Calculated results with some random noise added

Within approximate HSE06, the Si-B pair (SiC–BC) in 4H-silicon carbide is found to have a binding energy of the complex (B(C)^0 + Si(C)^0 ⇌ (B(C)-Si(C))^0, energy released on pairing) of 0.84 eV. C on O's site next to Si on In's site in bixbyite In2O3 (space group Ia-3) was studied in approximate HSE06 (remark: C_O–Si_In(+3) has rearranged away from the named sites), where its binding energy of the complex (neutral pair from neutral constituents, energy released on pairing) equals 1.21 eV. The Sn-Cl pair (SnGa–ClO) in β-gallium(III) oxide (space group C2/m) was studied in approximate HSE06, where its binding energy of the complex (Fermi level at the conduction band minimum, energy released on pairing) equals -0.75 eV. Within approximate HSE06, the Y-Ti pair (YAl–TiAl) in α-aluminum oxide (space group R-3c) is found to have a binding energy of the complex (Ti(Al)^+ + Y(Al)^0 ⇌ (Ti(Al)-Y(Al))^+, energy released on pairing) of -0.23 eV. P on Si's site next to a vacancy of Si in diamond cubic Si (space group Fd-3m) was studied in approximate HSE06, where its binding energy of the complex (Fermi level in the middle of the gap, energy released on pairing) equals 1.19 eV. The Sr-Mg pair (SrHf–MgHf) in HfZrO4 (HZO) (space group Pc) (ordered mixed crystal) was studied in approximate HSE06 (remark: the host may rearrange around Mg_Hf–Sr_Hf(+1); the host may rearrange around Mg_Hf(+1); a lower state of Mg_Hf(+1) may be missing), where its binding energy of the complex (Mg(Hf)^+ + Sr(Hf)^0 ⇌ (Mg(Hf)-Sr(Hf))^+, energy released on pairing) equals 1.92 eV. The vacancy-Zn pair (VAs–ZnGa) in zinc blende gallium arsenide (space group F-43m) was studied in approximate HSE06 (remark: v_As can rearrange into a lower defect), where its binding energy of the complex (neutral pair from neutral constituents, energy released on pairing) equals 1.57 eV. Within approximate HSE06, La on Zr's site next to interstitial F in monoclinic ZrO2 (space group P21/c) (remark: La_Zr–F_i(+1) can rearrange into a lower defect; the host may rearrange around La_Zr–F_i(+1); a lower state of La_Zr–F_i(+1) may be missing; the host may rearrange around La_Zr(+2); F_i(+1) can rearrange into a lower defect; F_i can rearrange into a lower defect) is found to have a binding energy of the complex (Fermi level at the host's own trapped hole's level, energy released on pairing) of 1.92 eV. Within approximate HSE06, the vacancy-Na pair (VZn–NaZn) in wurtzite zinc oxide (space group P63mc) (remark: a level of Na_Zn may be missing) is found to have a binding energy of the complex (Na(Zn)^- + V(Zn)^2- ⇌ (Na(Zn)-V(Zn))^3-, energy released on pairing) of -1.17 eV. Within approximate HSE06, Al on Hf's site next to Al on Hf's site in HfO2 (space group Pca21) is found to have a binding energy of the complex (Al(Hf)^- + Al(Hf)^- ⇌ (Al(Hf)-Al(Hf))^2-, energy released on pairing) of 0.21 eV. The Sn-S pair (SnIn–SP) in cubic indium phosphide (space group F-43m) was studied in approximate HSE06, where its binding energy of the complex (S(P)^+ + Sn(In)^+ + 2 e⁻ ⇌ (S(P)-Sn(In))^0, energy released on pairing) equals 0.08 eV. The F-Al pair (FO–AlLa) in hexagonal lanthana (space group P-3m1) was studied in approximate HSE06 (remark: a level of F_O(0) may be missing), where its binding energy of the complex (neutral pair from neutral constituents, energy released on pairing) equals 0.85 eV. The vacancy-F pair (VO–FO) in rutile (titanium dioxide) was studied in approximate HSE06 (remark: sensitive to the host's soft mode), where its binding energy of the complex (neutral pair from neutral constituents, energy released on pairing) equals -0.18 eV. The vacancy-Y pair (VN–YAl) in wurtzite aluminum nitride was studied in approximate HSE06, where its binding energy of the complex (Y(Al)^0 + V(N)^2+ ⇌ (Y(Al)-V(N))^2+, energy released on pairing) equals 1.25 eV. Within approximate HSE06, the vacancy-O pair (VN–ON) in wurtzite gallium nitride is found to have a binding energy of the complex (O(N)^+ + V(N)^0 ⇌ (O(N)-V(N))^+, energy released on pairing) of 0.4 eV. Be on B's site next to S on N's site in BN (space group F-43m) was studied in approximate HSE06, where its binding energy of the complex (Fermi level at the valence band maximum, energy released on pairing) equals 0.46 eV. Within approximate HSE06, Al on Si's site next to C on Si's site in α-quartz SiO2 (space group P3221) is found to have a binding energy of the complex (Fermi level at the valence band maximum, energy released on pairing) of 0.79 eV. The H-Ge pair (H(i)–Ge(Si)) in beta-silicon nitride was studied in approximate HSE06, where its binding energy of the complex (Ge(Si)^0 + H(i)^+ ⇌ (Ge(Si)-H(i))^+, energy released on pairing) equals 0.35 eV. Within approximate HSE06, the Si-N pair (SiGa–NO) in InGaZnO4 (IGZO) (space group P2/m) (ordered mixed crystal) is found to have a binding energy of the complex (N(O)^- + Si(Ga)^+ ⇌ (N(O)-Si(Ga))^0, energy released on pairing) of 0.93 eV. The vacancy-W pair (VS–WMo) in 2H-molybdenum disulphide (space group P63/mmc) was studied in approximate HSE06, where its binding energy of the complex (neutral pair from neutral constituents, energy released on pairing) equals 0.21 eV.